crystal  symmetry  theory  remark  result
amorphous Ti66Ge34 oxide  -  ML-r2SCAN+rVV10  a learned potential made the glass  gravimetric density 3.93 g/cm³
CsP4N7  Pnma  ML-DFT-r2SCAN  -  effective mass of electrons 0.91 m0
Pd₆CuIn₅  Cmmm, No. 65  ML-DFT-r2SCAN  -  shear modulus 33.5 GPa
VNi₂Ga on an InAs(001) substrate  -  ML-DFT-r2SCAN  -  interfacial energy γ 0.64 J/m²
β-(YₓGa₁₋ₓ)₂O₃ (x = 0.125)–β-AlGaO₃ heterointerface, (2̄01) orientation, at the in-plane lattice constant of β-AlGaO₃  -  an ML model of a dielectric-dependent hybrid with spin–orbit coupling  this method failed a lab check  conduction band offset of the second layer with respect to the first layer 0.67 eV
crystalline Ti₃AlC₄/a-HfO₂ stack  -  ML-DFT-r2SCAN  a learned potential made the glass  work of separation with slabs frozen at the interface geometry 3.55 J/m²
Al3Ru on amorphous Al2O3  -  ML-DFT-r2SCAN  a learned potential made the glass  work of separation with slabs frozen at the interface geometry 1.62 J/m²
TiPdF₆  Cc, No. 9  ML-DFT-r2SCAN  -  electronic contribution to the dielectric constant from r2SCAN 3.05
BaAl₂O₄  P6₃/mcm, No. 193  ML-DFT-r2SCAN  without LO-TO splitting  top zone-centre optical mode 951 cm⁻¹
CoAl(110)/LiNbO₃(112̄0) interface  -  ML-r2SCAN+rVV10 with HSE06 band edges  -  electron injection barrier 0.90 eV
K₂SrCo₄  R3̄m, No. 166  ML-r2SCAN+rVV10  -  shear modulus 9.4 GPa
amorphous Al45Hf45Zr10 oxide  -  ML-r2SCAN+rVV10  a learned potential made the glass  elastic modulus (E) 153 GPa